Machine-learning estimates, not calculations

film of rhombohedral KLaO2(0001) on hexagonal MoS2(0001); surrogate r2SCAN+rVV10; interface separation energy: 0.29 J/m²
Si-terminated W5Si3(110) (W5Si3 structure)/Au(111) interface; surrogate r2SCAN+rVV10 (remark: this method has passed no lab check, and failed one on pairs that react); work of interfacial separation per unit area: 2.28 J/m²
film of cubic V3Ge(100) on tetragonal PrOBr(001); surrogate r2SCAN+rVV10 (remark: this method failed a lab check: work of separation); interface separation energy: 0.55 J/m²
Ti-terminated Ti2AlC(0001) (211 MAX structure)/Ce(111) interface; surrogate r2SCAN+rVV10 (remark: this method has passed no lab check, and failed one on pairs that react); work of interfacial separation per unit area: 3.04 J/m²
film of tetragonal SrS2(112) on orthorhombic SiSe2(110); surrogate r2SCAN+rVV10; interface separation energy: 0.34 J/m²
PdCoO2(01−12) (delafossite structure)/Ca(111) interface; surrogate r2SCAN+rVV10 (remark: this method has passed no lab check, and failed one on pairs that react); work of interfacial separation per unit area: 2.64 J/m²
film of orthorhombic VB(111) on hexagonal FeSn(20-21); surrogate r2SCAN+rVV10; interface separation energy: 3.17 J/m²
film of fcc Al(111) on tetragonal FeNi(001); surrogate r2SCAN+rVV10; interface separation energy: 3.75 J/m²
film of tetragonal Cu2CdSnS4(001) on tetragonal SrMoO4(001); surrogate r2SCAN+rVV10; interface separation energy: 0.51 J/m²
I4/mcm Mo5Si3(110) on P63/mmc Dy(10-10); surrogate r2SCAN+rVV10; interface separation energy: 3.35 J/m²
film of rhombohedral CsICl2(11-20) on rhombohedral RbYS2(0001); surrogate r2SCAN+rVV10; interface separation energy: 0.21 J/m²
film of tetragonal CuAl2(110) on SiO2(110) [I-42d]; surrogate r2SCAN+rVV10 (remark: this method failed a lab check: work of separation); interface separation energy: 1.76 J/m²
F-43m CdTe(100) on Fm-3m NaCl(100); surrogate r2SCAN+rVV10; interface separation energy: 0.24 J/m²
R-3m Ca2AsI(0001) on Fm-3m NaF(100); surrogate r2SCAN+rVV10; interface separation energy: 0.13 J/m²
film of CsCl-type YbPd(110) on orthorhombic Ag2BaSnS4(001); surrogate r2SCAN+rVV10 (remark: this method failed a lab check: work of separation); interface separation energy: 1.61 J/m²
film of L21 Co2FeAl(111) on orthorhombic Pd3Te2(110); surrogate r2SCAN+rVV10; interface separation energy: 3.03 J/m²
film of tetragonal Ta2Ni(211) on bcc Cs(100); surrogate r2SCAN+rVV10; interface separation energy: 1.03 J/m²
CuPd(110) on Ni2Si(101) (Co2Si structure); surrogate r2SCAN+rVV10 (remark: this method has passed no lab check, and failed one on pairs that react); work of interfacial separation per unit area: 3.82 J/m²
film of rhombohedral NaYS2(0001) on zircon-type HfSiO4(100); surrogate r2SCAN+rVV10; interface separation energy: 0.47 J/m²
film of antifluorite Rh2P(100) on hexagonal LiPd(0001); surrogate r2SCAN+rVV10; interface separation energy: 3.07 J/m²
Ta-terminated TaB2(0001) (aluminium diboride structure)/Ta(110) interface; surrogate r2SCAN+rVV10 (remark: this method has passed no lab check, and failed one on pairs that react); work of interfacial separation per unit area: 5.76 J/m²
Cmcm CaTi2O4(001) on Fm-3m Yb(111); surrogate r2SCAN+rVV10; interface separation energy: 1.54 J/m²
film of orthorhombic YSi(010) on orthorhombic V6Si5(011); surrogate r2SCAN+rVV10; interface separation energy: 2.53 J/m²
film of monoclinic Nb2Se3(10-1) on cubic SrTl(110); surrogate r2SCAN+rVV10; interface separation energy: 1.13 J/m²
film of cubic Nb3Pt(110) on monoclinic Ta6S(10-1); surrogate r2SCAN+rVV10; interface separation energy: 5.13 J/m²
Zn(0001) on Mo2N(101) (anti-anatase structure); surrogate r2SCAN+rVV10 (remark: this method has passed no lab check, and failed one on pairs that react); work of interfacial separation per unit area: 2.23 J/m²
I4/mcm CoSn2(110) on Fm-3m HoS(100); surrogate r2SCAN+rVV10; interface separation energy: 1.37 J/m²
Fd-3m YPt2(110) on Pm-3n Nb3Sn(110); surrogate r2SCAN+rVV10; interface separation energy: 5.3 J/m²
film of orthorhombic Pd3B(001) on monoclinic Hf2Te(001); surrogate r2SCAN+rVV10; interface separation energy: 2.03 J/m²
CuPd(110) on PdSi(011) (MnP structure); surrogate r2SCAN+rVV10 (remark: this method has passed no lab check, and failed one on pairs that react); work of interfacial separation per unit area: 3.19 J/m²
I41md NbAs(001) on P63/mmc Na3Sb(0001); surrogate r2SCAN+rVV10 (remark: this method failed a lab check: work of separation); interface separation energy: 1.17 J/m²
film of cubic BaO(100) on tetragonal BaSrTi2O6(110) [perovskite (100)]; surrogate r2SCAN+rVV10; interface separation energy: 3.03 J/m²